Surrogate-model predictions

{"compound": "beta-Si3N4", "system": "In_Si–Zr_Si pair", "method": "ML-estimated HSE", "remark": "shallow levels aren't counted", "(-1/-2) CTL above the VBM [eV]": 4.94}
{"compound": "hexagonal La2O3", "space_group": "P-3m1", "system": "Cl_O–H_i pair", "method": "estimated HSE", "remark": "shallow levels aren't counted", "(+2/0) CTL above the VBM [eV]": 3.25}
{"compound": "monoclinic ZrO2", "space_group": "P21/c", "system": "Mg on Zr's site next to interstitial Co", "method": "estimated HSE", "remark": "shallow levels aren't counted", "(0/-1) CTL above the VBM [eV]": 3.26}
{"compound": "4H-SiC", "space_group": "P63mc", "system": "Cl on C's site next to Fe on C's site", "method": "surrogate HSE", "remark": "shallow levels aren't counted", "(0/-1) CTL above the VBM [eV]": 2.74}
{"compound": "α-quartz SiO2", "space_group": "P3221", "system": "Re_Si–Zr_Si pair", "method": "surrogate HSE", "remark": "shallow levels aren't counted", "(+3/+2) CTL above the VBM [eV]": 0.81}
{"compound": "wurtzite BeO", "space_group": "P63mc", "system": "Ba_Be–In_Be pair", "method": "estimated HSE", "remark": "shallow levels aren't counted", "(+2/+1) CTL above the VBM [eV]": 0.93}
{"compound": "HfO2", "space_group": "Pca21", "system": "Mg on Hf's site next to interstitial K", "method": "ML-HSE", "remark": "shallow levels aren't counted", "(+1/-1) CTL above the VBM [eV]": 1.02}
{"compound": "2H-MoS2", "system": "B_Mo–H_i pair", "method": "ML-estimated HSE", "remark": "shallow levels aren't counted", "(0/-1) CTL above the VBM [eV]": 0.15}